Crystal & Symmetry & System & Method & Remark & Result \\
\hline
Cs$_2$Pa$_5$Tl$_3$S$_{10}$O$_5$ & C222$_1$, #20 & - & ML-r²SCAN & - & shear modulus 16.0 GPa \\
Rb3Y3HfS8 & R-3m & - & ML-r²SCAN+rVV10 & - & shear modulus 27.3 GPa \\
Y$_3$AlN & Pm-3m, #221 & (110) face & ML-r²SCAN & - & surface energy 1.44 J/m² \\
calcium monosilicide deposited on cadmium telluride (110) & - & - & ML-r²SCAN & - & interface energy -0.94 J/m² \\
Rb2ScHfO3N & Pmm2 & C on N's site & an ML model of the study of a defect (r²SCAN, against HSE06's band edges) & further charges may be stable & defect's formation energy in mid-gap, under the growth that favours it 2.62 eV \\
SrCa$_3$Co$_4$Te$_3$SeO$_{24}$ & P3, #143 & - & ML-r²SCAN & - & electron effective mass 8.9 electron masses \\
Fm-3m vanadium nitride (100) contact on Cmcm thallium iodide (001) & - & - & ML-r²SCAN+rVV10 with HSE06 band edges & this method failed a lab check & electron barrier 0.34 eV \\
CuZn2AlSe4 & I-4 & - & ML-r²SCAN & - & bulk modulus 68 GPa \\
NbYC & P3m1, #156 & - & ML-r²SCAN & - & phonon-limited resistivity at 300 K 34.3 μΩ cm \\
BaYAgSe$_3$ & Cmcm, #63 & - & ML-HSE & - & estimated band gap 2.12 eV \\
RbTbO$_2$ & R-3m, #166 & - & ML-r²SCAN & without LO-TO splitting & highest zone-center phonon 471 cm⁻¹ \\
zinc metasilicate & R-3, #148 & - & ML-HSE & - & electronic permittivity 3.41 \\